Estimated by a model fitted to DFT

A nearest-neighbor pair of interstitial C and Mo substituting for Hf in o-HfO2 [Pca21] was studied in estimated HSE06 (remark: shallow levels aren't counted), where its ε(0/-1) referenced to the valence band edge equals 3.7 eV.

The nearest-neighbour pair of C on the Si sublattice and the Co_C substitutional defect in 4H-SiC was studied in surrogate HSE06, where its binding energy (positive if they attract) (C_Si(0) + Co_C(-1) → C_Si–Co_C(-1)) equals 1.94 eV.